# Surrogate-model predictions for materials that may not exist (not simulated directly)

With ML-r²SCAN with HSE06 band edges, we obtain for Si_P in NbO₅P (space group P-4m2) (in the growth that favours it most) (remark: further charges may be stable) an E_form (EF at midgap) of 0.95 eV.

Calculations on a (010)-oriented surface of Nd₃B₂N₄ (space group Immm) with ML-RPBE yield a RPBE ΔE_ads(*N) of -0.09 eV.

Calculations on Mn at infinite dilution in C (space group P6₃/mmc) with ML-r²SCAN+rVV10 yield a solution energy referenced to the solute's elemental chemical potential of 5.04 eV.

With ML-r2SCAN, we obtain for amorphous Hf39Al35Ga26 oxide (remark: a learned potential made the glass) a static dielectric constant ε0 of 13.4.

Calculations on InAu₄Na₂Ge₃ (space group P-4m2) with ML-r2SCAN yield a ħω_p of 5.20 eV.

Calculations on the interface of Ba₀.₅Ca₀.₅Zr₀.₇₅Ge₀.₂₅O₃ with Y₀.₅Bi₀.₅Al₀.₂₅Sc₀.₇₅O₃, coherently strained to (001)-oriented SrTiO₃ with an ML model of a dielectric-dependent hybrid with spin–orbit coupling (remark: this method failed a lab check) yield a valence band discontinuity ΔEv (positive if higher in Ba₀.₅Ca₀.₅Zr₀.₇₅Ge₀.₂₅O₃) of -1.58 eV.

With ML-PBEsol with spin–orbit coupling, we obtain for Ni3AuN (space group Cmcm) a bulk resistivity at room temperature of 34.3 μΩ·cm.

Calculations on CuFeTa₂O₈ (space group R3) with ML-r²SCAN+U yield an estimated energy gap of 0.78 eV.